Mo2N/GaN(000-1) was studied in ML-DFT (r2SCAN), where its interface energy equals 1.16 J m⁻².